{"compound": "Ni (111)/1L-WSe2 contact", "method": "ML-r2SCAN+rVV10", "energy per unit area to separate the interface into unrelaxed slabs [J/m^2]": 1.07}
{"compound": "ZrN (100)/1L-antimonene contact", "method": "ML-r2SCAN+rVV10", "energy per unit area to separate the interface into unrelaxed slabs [J/m^2]": 1.41}
{"compound": "Ni (111)/1L-α-In2Se3 (tetrahedral In down) contact", "method": "ML-r2SCAN+rVV10", "energy per unit area to separate the interface into unrelaxed slabs [J/m^2]": 1.28}
{"compound": "Ag (111)/1L-Sb2Te3 contact", "method": "ML-r2SCAN+rVV10", "energy per unit area to separate the interface into unrelaxed slabs [J/m^2]": 0.83}